Estimated by a model fitted to DFT

Formula	Theory	Remark	Ideal work of separation [J m-2]
P42/mnm MoO2(001) on P6/mmm YCu5(10-10)	surrogate r²SCAN+rVV10	-	2.8
Ag2SeO4(001)/monoclinic HfZrO4(10-2) [ferroelectric hafnia (210)] stack	surrogate r²SCAN+rVV10	-	1.1
YCu5(10-10)/AgScO2(01-12) stack	surrogate r²SCAN+rVV10	this method failed a lab check: work of separation	2.2
SiO2(111) (α-cristobalite structure) covered by Zn(0001)	surrogate r²SCAN+rVV10	this method failed a lab check: a work of adhesion's change between two substrates	0.3
Cr3C(001)/Au(111) stack	surrogate r²SCAN+rVV10	-	3.8
Immm Nb3B4(001) on Pnma Ca2Si(100)	surrogate r²SCAN+rVV10	this method failed a lab check: work of separation	2.2
NiAl(111)/Nd2O3(0001) stack	surrogate r²SCAN+rVV10	this method failed a lab check: work of separation	2.3
YGa2(0001)/MgI2(0001) stack	surrogate r²SCAN+rVV10	this method failed a lab check: work of separation	0.5
Be(0001) on Co-ended CoSi(111) (FeSi structure)	surrogate r²SCAN+rVV10	this method has passed no lab check, and failed one on pairs that react	2.9
Mo5Si3(100)/AlF3(01-12) stack	surrogate r²SCAN+rVV10	this method failed a lab check: work of separation	0.6
TaN-terminated Ta2N(10−11) (ε-Fe2N structure) covered by Rh(111)	surrogate r²SCAN+rVV10	this method has passed no lab check, and failed one on pairs that react	4
TiGe2(010)/RbNdS2(0001) stack	surrogate r²SCAN+rVV10	this method failed a lab check: work of separation	0.3
YGa2(11-20)/Hf2Ge(211) stack	surrogate r²SCAN+rVV10	-	2.8
SrSn(001)/AgCu2PS4(010) stack	surrogate r²SCAN+rVV10	this method failed a lab check: work of separation	0.9
Cmc21 Si2N2O(110) on R-3c GaF3(01-12)	surrogate r²SCAN+rVV10	-	1.7
Pm-3m VTc(110) on R-3m B6P(10-11)	surrogate r²SCAN+rVV10	this method failed a lab check: work of separation	5.2
GdScO3(001)/AgCuS(010) stack	surrogate r²SCAN+rVV10	-	1
ErMg(110)/Rh(110) stack	surrogate r²SCAN+rVV10	-	4.7
CuAl2(101)/Tb2O2Te(102) stack	surrogate r²SCAN+rVV10	this method failed a lab check: work of separation	1.2
WB(112) (α-MoB structure) covered by Ba(110)	surrogate r²SCAN+rVV10	this method has passed no lab check, and failed one on pairs that react	2.1
Ag(100)/BaCu2S2(100) stack	surrogate r²SCAN+rVV10	this method failed a lab check: work of separation	1.5
Mo3B2(201)/PtGe2(110) stack	surrogate r²SCAN+rVV10	-	2.8
Pmn21 WTe2(001) on Fm-3m Ni(100)	surrogate r²SCAN+rVV10	-	1.6
hexagonal Co(0001)/TiSi2(001) [Fddd] stack	surrogate r²SCAN+rVV10	-	4.3
FePd(001)/PtSi(011) stack	surrogate r²SCAN+rVV10	-	3.3
Mn2Au(001)/ZnO(0001)B stack	surrogate r²SCAN+rVV10	this method failed a lab check: work of separation	2.6
PtGe(101)/V(110) stack	surrogate r²SCAN+rVV10	-	4.3
NiO(100)/XeF2(101) stack	surrogate r²SCAN+rVV10	-	1.1
CaCl2(010)/AgGaS2(101) stack	surrogate r²SCAN+rVV10	-	0.6
I41/amd YSi2(001) on P4/mbm V3B2(201)	surrogate r²SCAN+rVV10	-	3.4
TiAl(001)/IrGe4(10-11) stack	surrogate r²SCAN+rVV10	-	3.8
Fm-3m AcH2(110) on P63/mmc Pt2Si3(0001)	surrogate r²SCAN+rVV10	-	1.8